Estimates for ideal, clean interfaces

## TiS3(001) with an InP(110) overlayer
surrogate r²SCAN+rVV10 results
work of separation W_sep: 0.27 J m⁻²

## BaSnF6(10-10) with a LiC(011) overlayer
surrogate r²SCAN+rVV10 results
work of separation W_sep: 0.44 J m⁻²

## MoSe2(0001) with a NiTe2(0001) overlayer
surrogate r²SCAN+rVV10 results
remark: this method failed a lab check: work of separation
work of separation W_sep: 0.34 J m⁻²

## WN(10-10) with a Ti2AlN(10-10) overlayer
surrogate r²SCAN+rVV10 results
work of separation W_sep: 2.12 J m⁻²

## BaBiO3(10-1) with a CaCN2(01-12) overlayer
surrogate r²SCAN+rVV10 results
work of separation W_sep: 0.74 J m⁻²

## AgAlS2(103) with a ZrN(100) overlayer
surrogate r²SCAN+rVV10 results
remark: this method failed a lab check: work of separation
work of separation W_sep: 1.26 J m⁻²

## P-421c Pd4S(001) on P-4m2 AlGaAs2(001) [zincblende (100)]
surrogate r²SCAN+rVV10 results
remark: this method failed a lab check: work of separation
work of separation W_sep: 2.44 J m⁻²

## Cr3Si(100) with a NdTe(100) overlayer
surrogate r²SCAN+rVV10 results
work of separation W_sep: 2.59 J m⁻²

## FeNi3(110) with a CoSi(110) overlayer
surrogate r²SCAN+rVV10 results
work of separation W_sep: 4.67 J m⁻²

## Co2FeAl(111) with a Zr(10-10) overlayer
surrogate r²SCAN+rVV10 results
work of separation W_sep: 4.59 J m⁻²

## Zn(0001)/GeO2(100) (rutile structure) interface
surrogate r²SCAN+rVV10 results
remark: this method failed a lab check: a work of adhesion's change between two substrates
work of separation W_sep: 0.41 J m⁻²

## P63/mmc Pt2B(10-10) on Pm-3m TmTl(111)
surrogate r²SCAN+rVV10 results
work of separation W_sep: 3.16 J m⁻²

## TiO2(101) (P42/mnm) with a CaMg2Sb2(10-11) overlayer
surrogate r²SCAN+rVV10 results
work of separation W_sep: 0.98 J m⁻²

## NbRh3(100) with a ZrMo2(111) overlayer
surrogate r²SCAN+rVV10 results
work of separation W_sep: 5.35 J m⁻²

## TaAs(103) with an YPt3(110) overlayer
surrogate r²SCAN+rVV10 results
work of separation W_sep: 3.23 J m⁻²

## Pt(001)/B-terminated YB2(0001) (aluminium diboride type) interface
surrogate r²SCAN+rVV10 results
remark: this method has passed no lab check, and failed one on pairs that react
work of separation W_sep: 5.29 J m⁻²

## Pd(110) with a Ni3N(0001) overlayer
surrogate r²SCAN+rVV10 results
work of separation W_sep: 3.73 J m⁻²

## Li2CeP2(0001) with a SrMg2Sb2(0001) overlayer
surrogate r²SCAN+rVV10 results
work of separation W_sep: 0.64 J m⁻²

## P4/mmm TiAlN2(001) [rock salt (100)] on F-43m ZnTe(110)
surrogate r²SCAN+rVV10 results
remark: this method failed a lab check: work of separation
work of separation W_sep: 0.88 J m⁻²

## MoC(11-20) with a Zr(0001) overlayer
surrogate r²SCAN+rVV10 results
work of separation W_sep: 4.75 J m⁻²

## Ba(110)/LaScO3(001) (orthorhombic perovskite type) interface
surrogate r²SCAN+rVV10 results
remark: this method failed a lab check: a work of adhesion's change between two substrates
work of separation W_sep: 0.8 J m⁻²

## I4/mcm Ir3Si(110) on R3c Ag3AsSe3(11-20)
surrogate r²SCAN+rVV10 results
remark: this method failed a lab check: work of separation
work of separation W_sep: 2.31 J m⁻²

## P42/mnm RuO2(110) on Pm-3m ZrRu(110)
surrogate r²SCAN+rVV10 results
work of separation W_sep: 4.41 J m⁻²

## ThGe(100) with an YZn(110) overlayer
surrogate r²SCAN+rVV10 results
work of separation W_sep: 1.87 J m⁻²